Estimates, from a fitted model

Columns: ML-estimated fundamental gap [eV]; ML-estimated bulk modulus [GPa]; ML-estimated melting temperature [K]
CePr2BaSc2O9, 3.54 130 2200
NaLaPbS4, 2.04 33.7 1100
K0.94Rb0.06Tb2CuS4, 1.97 59 1500
CdSn0.3Si0.7As2, 1.06 70 1100
Bi2Se2ICl (space group Pnma), 1.38 25.8 810
Cs4Ag3Bi9S17, 1.03 37.3 1100
SiH6SC2, 5.65 7.2 320
K6Fe2Hg9S14, 1.84 29.1 900
BaLaAsO, 1.30 58 1900
Na2SrPtS4, 1.63 41.2 1100
NdZn3P3, 0.50 73 1500
AlO2H6SeBr3, 4.76 11.7 430
SrFe0.16Al3.84Sb2O12, 4.20 181 1800
CdGa1.6In0.4Se4, 2.29 40.4 1200
NaLaSi2Se5S, 2.54 31.9 1100
Ti7O11.7S1.3, 1.56 177 1800
Na5ZrAs3, 1.18 30.5 1200
In2Ga6Hg3Se3S12, 2.49 43.7 1200
Na2Cs6Zn3Ge2S11, 3.23 23.6 1100
ZnAgSbS4, 1.86 33.5 880
NaGaSi2Se6, 2.83 28.8 960
Ba3.8Sr0.2Ga4SnSe12, 2.23 33.1 1300
La5S7, 2.35 82 2200
Zn0.5Pb0.5Te0.45Se0.35S0.2, 1.12 37.0 1100